Surrogate-model predictions

| Compound | Functional | Remark | Unrelaxed work of separation [J/m2] |
|---|---|---|---|
| a-SiO$_2$ with a Cu$_3$V metal gate | ML-r2SCAN meta-GGA | a learned potential made the glass | 0.49 |
| a-Al$_2$O$_3$ with a crystalline MoNbN$_2$ metal gate | ML-r2SCAN meta-GGA | a learned potential made the glass | 1.61 |
| a-ZrO$_2$ with a largely disordered Pd$_3$Cr metal gate | ML-r2SCAN meta-GGA | a learned potential made the glass | 2.04 |
| a-HfSiO$_4$ with a largely disordered HfLu metal gate | ML-r2SCAN meta-GGA | a learned potential made the glass | 3.85 |
| Ca on amorphous Al2O3 | ML-r2SCAN meta-GGA | a learned potential made the glass | 2.82 |
| a-ZrO$_2$ with a crystalline Ti$_3$Zn metal gate, with 4.5 interfacial O atoms per nm² | ML-r2SCAN meta-GGA | a learned potential made the glass | 4.21 |
| a-SiO$_2$ with a Pt$_3$Ni metal gate | ML-r2SCAN meta-GGA | a learned potential made the glass | 0.53 |
| a-ZrO$_2$ with a Hf$_3$Sb metal gate | ML-r2SCAN meta-GGA | a learned potential made the glass | 2.89 |
| a-Al$_2$O$_3$ with a crystalline V$_3$Ru metal gate | ML-r2SCAN meta-GGA | a learned potential made the glass | 2.98 |
| crystalline W3MoC4 on amorphous Al2O3 with 7 O/nm² between them | ML-r2SCAN meta-GGA | a learned potential made the glass | 1.74 |
| Ga on amorphous Al2O3 | ML-r2SCAN meta-GGA | a learned potential made the glass | 0.68 |
| crystalline PtW on amorphous ZrO2 | ML-r2SCAN meta-GGA | a learned potential made the glass | 3.04 |
| crystalline MoTaC2 on amorphous Al2O3 with 4.5 O/nm² between them | ML-r2SCAN meta-GGA | a learned potential made the glass | 2.13 |
| a-SiO$_2$ with a Ru$_3$Ta metal gate | ML-r2SCAN meta-GGA | a learned potential made the glass | 1.16 |
| a-HfO$_2$ with a Mo$_3$Bi metal gate, with 2 interfacial O atoms per nm² | ML-r2SCAN meta-GGA | a learned potential made the glass | 1.46 |
| a-ZrO$_2$ with a crystalline ReZn metal gate | ML-r2SCAN meta-GGA | a learned potential made the glass | 1.87 |
| a-HfO$_2$ with a ScY metal gate | ML-r2SCAN meta-GGA | a learned potential made the glass | 4.16 |
| a-ZrO$_2$ with a Ti$_3$Tc metal gate | ML-r2SCAN meta-GGA | a learned potential made the glass | 4.18 |
| crystalline IrW on amorphous ZrO2 | ML-r2SCAN meta-GGA | a learned potential made the glass | 3.13 |
| Ir3Ru on amorphous HfO2 | ML-r2SCAN meta-GGA | a learned potential made the glass | 1.97 |
| Pd3Ir on amorphous Al2O3 with 7 O/nm² between them | ML-r2SCAN meta-GGA | a learned potential made the glass | 1.63 |
| a-ZrO$_2$ with a RhY metal gate | ML-r2SCAN meta-GGA | a learned potential made the glass | 3.49 |
| a-Al$_2$O$_3$ with a BaLa metal gate, with 7 interfacial O atoms per nm² | ML-r2SCAN meta-GGA | a learned potential made the glass | 2.46 |
| a-HfO$_2$ with a Sc$_3$Pt metal gate | ML-r2SCAN meta-GGA | a learned potential made the glass | 3.81 |